Estimated by a model fitted to DFT

Calculations on Ru migration by the interstitial mechanism in CdTe in F-43m (zinc-blende, charge 0) with estimated HSE06 yield a migration barrier of 0.81 eV.

Calculations on P migration by the vacancy mechanism in AlN in P63mc (wurtzite, on N's site, paired with a vacancy of N, charge -1) with ML-predicted HSE06 yield a migration barrier of 4.85 eV.

Calculations on vacancy-mediated Mn diffusion on the Zn sublattice in zinc-blende SeZn (-3 charge state) with ML-predicted HSE06 yield a migration barrier of 1.37 eV.

With ML-predicted r2SCAN, we obtain for diffusion of interstitial B in α-quartz GeO2 (-1 charge state) a migration barrier of 2.12 eV.

With surrogate HSE06, we obtain for vacancy-mediated In diffusion on the C sublattice in 3C-CSi (neutral) a migration barrier of 6.55 eV.

With ML-estimated r2SCAN, we obtain for Ba migration by the vacancy mechanism in MgO in Fm-3m (rock-salt, on Mg's site, paired with a vacancy of Mg, charge -2) a migration barrier of 2.65 eV.

Calculations on diffusion of interstitial Ge in β-N4Si3 (-2 charge state) with ML-estimated r2SCAN yield a migration barrier of 0.4 eV.

With surrogate r2SCAN, we obtain for diffusion of interstitial Ca in garnet Al5O12Y3 (+2 charge state) a migration barrier of 0.89 eV.

With surrogate r2SCAN, we obtain for diffusion of interstitial B in tetragonal O2Zr (-1 charge state) a migration barrier of 1.51 eV.

With ML-estimated HSE06, we obtain for Cd migration by the interstitial mechanism in HfZrO4 in Pc (ordered ferroelectric, charge +2) a migration barrier of 1.67 eV.

Calculations on diffusion of interstitial H in β-Ga2O3 (-1 charge state) with estimated HSE06 yield a migration barrier of 1.03 eV.

Calculations on diffusion of interstitial Nb in rhombohedral LiO3Ta (+5 charge state) with ML-estimated r2SCAN yield a migration barrier of 3.77 eV.

Calculations on vacancy-mediated Ag diffusion on the C sublattice in diamond-cubic C (-2 charge state) with ML-r2SCAN yield a migration barrier of 9.15 eV.

Calculations on diffusion of interstitial Fe in cuprite Cu2O (+2 charge state) with ML-estimated r2SCAN yield a migration barrier of 0.65 eV.

With surrogate r2SCAN, we obtain for H migration by the interstitial mechanism in MoS2 in P63/mmc (bulk 2H, charge +1) a migration barrier of 0.55 eV.

With ML-estimated r2SCAN, we obtain for diffusion of interstitial Ga in zircon-type O4SiZr (+3 charge state) a migration barrier of 0.36 eV.